# Surrogate-model predictions for known or invented materials

Within ML-r2SCAN+rVV10 with HSE06 band edges, phosphorus substituting for sulfur in hexagonal tungsten disulfide (space group #194) (in the growth that favours it most) (remark: further charges may be stable) is found to have a formation energy with Fermi level in mid gap of 0.45 eV.